Predictions of a model fitted to DFT for possibly hypothetical materials (not first-principles results)

Calculations on a WSi2 (001) [I4/mmm]/Lu2O3 (100) [Ia-3] stack with ML-r2SCAN+rVV10 with HSE06 band edges (remark: this method failed a lab check) yield a barrier height Φ_Bp of 3.7 eV. With ML-r2SCAN+rVV10 with HSE06 band edges, we obtain for a HfC (100) [Fm-3m]/CaCN2 (01-12) [R-3m] stack (remark: this method failed a lab check) a barrier height Φ_Bp of 2.2 eV. With ML-r2SCAN+rVV10 with HSE06 band edges, we obtain for a LuMg (100) [Pm-3m]/AlN (10-10) [P63mc] stack, fit 2 (remark: this method failed a lab check) a barrier height Φ_Bp of 3.4 eV. With ML-r2SCAN+rVV10 with HSE06 band edges, we obtain for a Ta2N (10-10) [P-31m]/NdScO3 (100) [Pnma] stack, fit 2 (remark: this method failed a lab check; 4f levels left out) a barrier height Φ_Bp of 4.2 eV.